Estimated by a model fitted to DFT

ML-predicted r2SCAN+rVV10 gives R-3m As(0001) on top of C2/c MgGeO3(11-1) (remark: this method failed a lab check: work of separation) a work of separation of 0.5 J/m^2.
ML-predicted r2SCAN+rVV10 predicts that the TiSi2(010) (C49 structure)–TiN(001) interface (remark: this method has passed no lab check, and failed one on pairs that react) has a work of separation of 2 J/m^2.
ML-predicted r2SCAN+rVV10 predicts that P4/mbm RbAlF4(001) on top of R-3c IrF3(10-14) has a work of separation of 0.3 J/m^2.
ML-predicted r2SCAN+rVV10 predicts that Ibam Ti6Ge5(010) on top of I4/mmm K2MgH4(001) (remark: this method failed a lab check: work of separation) has a work of separation of 0.8 J/m^2.
ML-predicted r2SCAN+rVV10 predicts that I4/mcm Ta2Si(112) on top of Fd-3m Si(111) (remark: this method failed a lab check: work of separation) has a work of separation of 3.8 J/m^2.
ML-predicted r2SCAN+rVV10 gives Pm-3m K3AuO(110) on Fm-3m GeTe(110) a work of separation of 0.4 J/m^2.
ML-predicted r2SCAN+rVV10 gives Pnma SrCO3(001) on top of R-3c CaCO3(10-11) a work of separation of 0.9 J/m^2.
ML-predicted r2SCAN+rVV10 predicts that P2_1/m TaSe3(10-1) on top of P-3m1 Li2CeP2(0001) (remark: this method failed a lab check: work of separation) has a work of separation of 0.4 J/m^2.
ML-predicted r2SCAN+rVV10 gives F-43m InP(110) on top of Fm-3m RbI(110) a work of separation of 0.3 J/m^2.
ML-predicted r2SCAN+rVV10 predicts that Fd-3m HfMo2(100) on top of Fd-3m La2Sn2O7(100) (remark: this method failed a lab check: work of separation) has a work of separation of 4.1 J/m^2.
ML-predicted r2SCAN+rVV10 gives Fd-3m Ge(110) on top of R-3m NaLuS2(10-14) a work of separation of 0.5 J/m^2.
ML-predicted r2SCAN+rVV10 gives Cmcm ZrSi2(021) on Fm-3m Co2MnSn(111) a work of separation of 4.1 J/m^2.